| crystal | space group | case | functional | defect formation enthalpy ΔHf [eV] |
|---|---|---|---|---|
| Zr4Al11Ge | Pmmm | neutral Zr vacancy, Zr-rich | ML-DFT (r2SCAN) | 2.6 |